Machine-learning estimates, not calculations

According to ML-HSE06, B on Be's site next to Ga on Be's site in bromellite (BeO) (remark: shallow levels aren't counted) has a ε(0/-2) referenced to the valence band edge of 7.67 eV.
At the estimated HSE06 level, Te on O's site next to interstitial F in monoclinic HfO2 (remark: shallow levels aren't counted) shows a transition level for +5/+3 relative to the VBM of 1.11 eV.
According to ML-estimated HSE06, the Be_Ge-Cu_Ge complex in α-quartz GeO2 (P3121) has a binding energy with the Fermi level at mid-gap of 1.16 eV.
At the ML-estimated HSE06 level, a nearest-neighbor pair of silicon on the zirconium site and substitutional rhenium on the zirconium sublattice in monoclinic ZrO2 shows a binding energy (positive if they attract) (between neutral defects) of 0.11 eV.
At the surrogate HSE06 level, the Li interstitial with the Te-on-O substitution as its nearest neighbour in bixbyite In2O3 shows a stabilization energy of the pair in Te_O(+6) + Li_i(+1) → Te_O–Li_i(+7) of -1.43 eV.
According to ML-predicted HSE06, a complex of substitutional carbon on the gallium sublattice and an extra, interstitial cobalt atom in wurtzite GaN has a fixed-charge binding energy for C_Ga(+1) + Co_i(+1) + 2 e⁻ → C_Ga–Co_i(0) of 1.58 eV.
According to estimated HSE06, substitutional F on the O site adjacent to a single Cu atom replacing Si in Si2N2O (Cmc21) has a neutral-state association energy of 5.45 eV.
According to surrogate HSE06, diffusing Te interstitials [+2] in rutile SnO2 has an energy barrier for diffusion (excluding formation) of 1.01 eV.
At the ML-HSE06 level, the O_C-Fe_i pair in C (Fd-3m) shows a fixed-charge binding energy (q = -1) of 4.92 eV.
At the ML-estimated HSE06 level, Li on Mo's site next to Mg on Mo's site in 2H-MoS2 shows a reaction energy gain for Li_Mo(-1) + Mg_Mo(-1) → Li_Mo–Mg_Mo(-2) of 1.13 eV.
At the ML-predicted HSE06 level, the nearest-neighbour pair of Co at an interstitial site and the Ca-on-Al substitution in w-AlN (remark: shallow levels aren't counted) shows a thermodynamic +1/0 level above the valence band of 2.28 eV.
According to estimated HSE06, a Sc_Al substitution next to Sn substituting for Al in zinc-blende AlAs has an energy released by the reaction Sc_Al(0) + Sn_Al(+1) → Sc_Al–Sn_Al(+1) of 0 eV.
According to estimated HSE06, a nearest-neighbor pair of Lu at a Mg site and Ge at a Mg site in rock-salt MgO has a fixed-charge binding energy (q = +1) of 0.22 eV.
According to ML-r2SCAN, vacancy-assisted Br on O sites (with V_O) with charge +1 in Al2O3 (θ-phase) has a hopping barrier for long-range diffusion of 4.33 eV.
At the ML-HSE06 level, a vacancy on the Ce site beside substitutional Al on the Ce sublattice in ceria (CeO2) shows a binding energy of the pair in charge state -5 of 0.29 eV.
According to ML-HSE06, K substituting for Zn directly beside a vacant Zn site in InGaZnO4 (P2/m) (an ordered alloy) has a pair binding energy (K_Zn(-1) + v_Zn(-2) → K_Zn–v_Zn(-3)) of -0.2 eV.